Estimated by a model fitted to DFT

| Crystal | Space group | System | Theory | Result |
|---|---|---|---|---|
| rutile SnO2 | P42/mnm | Ba on Sn's site next to Zr on Sn's site | estimated hybrid DFT (HSE06) | binding energy (positive if they attract) (Ba_Sn(+1) + Zr_Sn(0) → Ba_Sn–Zr_Sn(+1)) 0.58 eV |
| wurtzite gallium nitride | - | Ga-site Hf complexed with Na in an interstitial position | ML-hybrid DFT (HSE06) | binding energy (positive if they attract) (between neutral defects) -0.38 eV |
| bixbyite In2O3 | Ia-3 | Lu on In's site next to interstitial Na | estimated hybrid DFT (HSE06) | binding energy (positive if they attract) (between neutral defects) 0.02 eV |
| beta-Si3N4 | P63/m | In on Si's site next to a vacancy of N | ML-estimated hybrid DFT (HSE06) | binding energy (positive if they attract) (In_Si(-1) + v_N(-2) → In_Si–v_N(-3)) 0.16 eV |
| ordered Hf0.5Zr0.5O2 | Pc, #7 | Zr-site Si complexed with Zr-site Zn, an ordered alloy | ML-estimated hybrid DFT (HSE06) | binding energy (positive if they attract) (between neutral defects) 1.04 eV |
| 2H-aluminum nitride | - | Al-site Fe complexed with N-site S | surrogate hybrid DFT (HSE06) | binding energy (positive if they attract) (Fe_Al(0) + S_N(+1) → Fe_Al–S_N(+1)) 0.25 eV |
| zinc blende cadmium telluride | F-43m, #216 | Te-site I complexed with F in an interstitial position | ML-hybrid DFT (HSE06) | binding energy (positive if they attract) (between neutral defects) 1.81 eV |
| low quartz (silica) | - | Si-site Fe complexed with Si-site Mg | ML-estimated hybrid DFT (HSE06) | binding energy (positive if they attract) (between neutral defects) 1.96 eV |
| zirconium silicate (ZrSiO4) | I41/amd, #141 | Zr-site Nb complexed with Zr-site Sr | surrogate hybrid DFT (HSE06) | binding energy (positive if they attract) (Nb_Zr(+1) + Sr_Zr(-2) → Nb_Zr–Sr_Zr(-1)) 0.77 eV |
| hexagonal boron nitride | - | B-on-N antisite complexed with B-site Li | ML-hybrid DFT (HSE06) | binding energy (positive if they attract) (B_N(0) + Li_B(-2) → B_N–Li_B(-2)) 0.41 eV |
| rutile germanium dioxide | P42/mnm, #136 | Ge-site In complexed with Li in an interstitial position | ML-hybrid DFT (HSE06) | binding energy (positive if they attract) (Fermi level at the valence band's top) 0.18 eV |
| cubic scandium oxide | Ia-3, #206 | O-site C complexed with H in an interstitial position | ML-predicted hybrid DFT (HSE06) | binding energy (positive if they attract) (C_O(+4) + H_i(+1) → C_O–H_i(+5)) 0.1 eV |
| Si2N2O | Cmc21 | K on Si's site next to W on Si's site | estimated hybrid DFT (HSE06) | binding energy (positive if they attract) (K_Si(-1) + W_Si(+1) → K_Si–W_Si(0)) 2.57 eV |
| ferroelectric orthorhombic hafnium oxide | - | Hf-site P complexed with O-site Si | ML-hybrid DFT (HSE06) | binding energy (positive if they attract) (P_Hf(+1) + Si_O(+6) → P_Hf–Si_O(+7)) 0.73 eV |
| 2H-molybdenum disulfide | - | Mo-site Re complexed with Cu in an interstitial position | ML-predicted hybrid DFT (HSE06) | binding energy (positive if they attract) (Re_Mo(0) + Cu_i(0) → Re_Mo–Cu_i(0)) 0.47 eV |
| diamond-cubic germanium | Fd-3m, #227 | substitutional N dopant complexed with F in an interstitial position | ML-hybrid DFT (HSE06) | binding energy (positive if they attract) (N_Ge(+1) + F_i(-1) → N_Ge–F_i(0)) 1.13 eV |
| zinc blende gallium arsenide | - | Ga-site Be complexed with Ga-site Lu | estimated hybrid DFT (HSE06) | binding energy (positive if they attract) (Be_Ga(-1) + Lu_Ga(0) → Be_Ga–Lu_Ga(-1)) 0.1 eV |
| diamond cubic silicon | Fd-3m, #227 | Be in an interstitial position complexed with Cl in an interstitial position | surrogate hybrid DFT (HSE06) | binding energy (positive if they attract) (Be_i(0) + Cl_i(+1) → Be_i–Cl_i(+1)) 1.2 eV |
| sphalerite zinc selenide | - | Zn-site In complexed with C in an interstitial position | ML-predicted hybrid DFT (HSE06) | binding energy (positive if they attract) (In_Zn(+1) + C_i(+1) → In_Zn–C_i(+2)) -0.3 eV |
| β-gallium oxide | C2/m, #12 | Ga-site Ge complexed with Cr in an interstitial position | ML-hybrid DFT (HSE06) | binding energy (positive if they attract) (Ge_Ga(+1) + Cr_i(+1) → Ge_Ga–Cr_i(+2)) -0.43 eV |
| hafnium silicate (HfSiO4) | I41/amd, #141 | Si-site B complexed with Hf-site P | estimated hybrid DFT (HSE06) | binding energy (positive if they attract) (B_Si(0) + P_Hf(+1) → B_Si–P_Hf(+1)) 0.58 eV |
| hexagonal lanthanum oxide | - | La-site Fe complexed with O-site I | ML-estimated hybrid DFT (HSE06) | binding energy (positive if they attract) (Fe_La(-2) + I_O(-1) → Fe_La–I_O(-3)) 1.46 eV |
| B3 aluminum arsenide | - | As-site F complexed with O in an interstitial position | ML-predicted hybrid DFT (HSE06) | binding energy (positive if they attract) (Fermi level at mid-gap) 1.02 eV |
| 4H-silicon carbide | - | Si-site Ca complexed with Na in an interstitial position | surrogate hybrid DFT (HSE06) | binding energy (positive if they attract) (Ca_Si(0) + Na_i(+1) → Ca_Si–Na_i(+1)) 0.63 eV |
| cubic diamond (carbon) | - | substitutional O dopant complexed with Ni in an interstitial position | surrogate hybrid DFT (HSE06) | binding energy (positive if they attract) (O_C(-1) + Ni_i(0) → O_C–Ni_i(-1)) 3.4 eV |
| sapphire (alumina) | - | Al-site Sb complexed with Cu in an interstitial position | estimated hybrid DFT (HSE06) | binding energy (positive if they attract) (Sb_Al(-2) + Cu_i(+1) → Sb_Al–Cu_i(-1)) 1.96 eV |
| cubic yttrium oxide | - | O-site S complexed with Y-site Zr | ML-estimated hybrid DFT (HSE06) | binding energy (positive if they attract) (S_O(0) + Zr_Y(-1) → S_O–Zr_Y(-1)) 0.71 eV |
| zinc blende indium phosphide | - | In-site Be complexed with P-site Ga | ML-predicted hybrid DFT (HSE06) | binding energy (positive if they attract) (Be_In(-1) + Ga_P(+1) → Be_In–Ga_P(0)) 0.91 eV |